Estimated by a model fitted to DFT

| Formula | Space group | Case | Method | Binding energy (positive if they attract) (Fermi level at the conduction band's bottom) [eV] |
|---|---|---|---|---|
| 4H-SiC | P6_3mc | pair made of a S dopant on a C site and a Ru dopant on a Si site | ML-estimated HSE06 | 1.56 |